Estimated by a model fitted to DFT

estimated r2SCAN predicts that Si interstitial migration in tetragonal SnO (P4/nmm) (q = +2) has a migration barrier of 1.04 eV.
estimated HSE06 gives the Ga-Al pair (Ga_Si–Al_Ge) in zinc-blende SiGe (ordered alloy phase) a binding energy (positive if they attract) (Al_Ge(-1) + Ga_Si(-1) + h⁺ → Al_Ge–Ga_Si(-1)) of -0.18 eV.
ML-estimated r2SCAN predicts that I interstitial migration in wurtzite AlN (P63mc) (q = +1) has a migration barrier of 1.55 eV.
estimated r2SCAN predicts that diffusion of Ti-site Zr via Ti vacancies in rock-salt TiC (Fm-3m) has a migration barrier of 5.31 eV.